Surrogate-model predictions

estimated r²SCAN+rVV10 gives the Ta$_{2}$Ni(110) (I4/mcm)/Sc$_{2}$Si$_{2}$O$_{7}$(010) (C2/m) interface (remark: this method failed a lab check: work of separation) a work of interfacial separation of 2.4 J m-2.
estimated r²SCAN+rVV10 predicts that the Ag(110) (Fm$\bar{3}$m)/Mo$_{5}$Si$_{3}$(110) (I4/mcm) interface has a work of interfacial separation of 2.51 J m-2.